At the ML-r2SCAN with HSE06 band edges level, In-site As in diindium trioxide [R-3c] (remark: further charges may be stable) shows a transition level ε(+/0) measured from the VBM of 2.6 eV. At the ML-r2SCAN+rVV10 with HSE06 band edges level, Mg-site Al in MgCdTe2 [I-42d] (remark: further charges may be stable) shows a transition level ε(+/0) measured from the VBM of 2.4 eV.